Surrogate-model predictions (not simulated directly):

## strontium cerate (space group Pm-3m), neutral O vacancy, oxygen chemical potential at its upper limit
ML-r2SCAN results
unrelaxed formation energy: 5.8 eV

## NbCuTe5 (space group Fmmm), neutral Te vacancy, tellurium chemical potential at its upper limit
ML-r²SCAN+rVV10 results
unrelaxed formation energy: 1.55 eV